- tetragonal ordered Mg0.2Zn0.8S [#82], Mn_Mg: an ML model of the study of a defect (r2SCAN, against HSE06's band edges) (remark: further charges may be stable) defect's formation energy in mid-gap, under the growth that favours it -0.14 eV
- a-SiO2/a-HfO2 interface with Nb–Ga oxide interlayer (cation ratio 75:25): ML-r2SCAN (remark: a learned potential made the glass; this method failed a lab check; the HfO2 is largely crystalline) threshold shift -0.093 V
- rhombohedral Pt2Ba3 [#148]: ML-r2SCAN phonon-limited resistivity at 300 K 91 μΩ cm
- LaZn5 on a Si(110) substrate: ML-r2SCAN with HSE06 band edges (remark: this method failed a lab check) electron barrier 0.47 eV
- orthorhombic Zn6Pd23Se4 [#21]: ML-r2SCAN+rVV10 predicted band gap 0.00 eV
- orthorhombic CdCu2GeTe2Se2 [#42], Li_Cd: ML-HSE06 (remark: further charges may be stable) transition level above valence band (0/-1) 0.04 eV
- GdScO3(110)/hexagonal BN(0001) stack: ML-r2SCAN+rVV10 with HSE06 band edges (remark: 4f levels left out) valence offset (film less substrate) 0.53 eV
- glassy Ge24Te51Se25: ML-r2SCAN+rVV10 (remark: a learned potential made the glass) Young's modulus 18.0 GPa
- Ir(001) on Mo2B(101) (CuAl2 structure): ML-r2SCAN+rVV10 (remark: this method failed a lab check) work of separation 5.75 J/m²
- orthorhombic CeSr3Rb2Se6 [#26]: ML-r2SCAN+rVV10 electron effective mass 38 electron masses
- monoclinic NaGeTe2 (10-1) [#10]: ML-r2SCAN+rVV10 ionization energy 4.29 eV
- glassy La0.58Si0.36Ti0.06O1.466N0.163: an ML model of a learned potential density 5.05 g/cm³
- body-centered tetragonal In, scandium dissolved at low concentration: ML-r2SCAN heat of solution from its element -0.90 eV
- orthorhombic LiBeTi3 [#63]: ML-PBEsol phonon-limited resistivity at 300 K 66 μΩ cm
- cubic VTaSiO7 (100) [#198], from the bulk band edges: ML-HSE06 ionization energy 9.91 eV
- Cd4ZnS5 [R3m]: ML-HSE06 with spin-orbit coupling where it matters, averaged at 300 K mean hole mass in HSE06 1.02 mₑ
- triclinic ordered Er2Ta1.5Nb0.5O7 (321) [#1]: ML-r2SCAN adsorption energy of O by r2SCAN -2.47 eV
- glassy Ge42Sb28Se24S6: ML-HSE06 (remark: a learned potential made the glass) predicted gap without tail states 1.40 eV
- tetragonal RuMgTeO6 [#102], Ru–Te antisite pair, charge: 0: ML-r2SCAN energy to exchange two nearby atoms 0.48 eV
- Sm3PaC4 [Cm]: ML-r2SCAN bulk modulus 105 GPa
- trigonal Cd2CaAs2 [#164], Vac_Ca: ML-r2SCAN with HSE06 band edges (remark: further charges may be stable) transition level above valence band (0/-1) 0.04 eV
- CaZnSe2 [I4/mmm], Se vacancy, in the growth that favours it most: ML-r2SCAN+rVV10 with HSE06 band edges (remark: further charges may be stable) formation energy with Fermi level in mid gap 1.23 eV
- AlSbTe [Pnma], (010) surface: ML-r2SCAN surface energy 0.39 J/m²
- Pm-3m KMgH3(110) on I4/mcm Pt3Ge(112): ML-r2SCAN+rVV10 (remark: this method failed a lab check) work of separation 2.04 J/m²